Subject: N<sub>0.04</sub>C<sub>0.96</sub> ML-estimated elastic constant C12
Hi, the value is 121 gigapascals.
CuGa0.8Mn0.2Se2, ML-estimated elastic constant C12: 52 gigapascals (RT)
One useful number: Rb<sub>2</sub>AgBiCl<sub>6</sub> has an ML-estimated stiffness coefficient C12 of 21.2 GPa.
The ML-estimated C_12 of Sr<sub>2</sub>SiS<sub>4</sub> is 91 GPa at ambient temperature.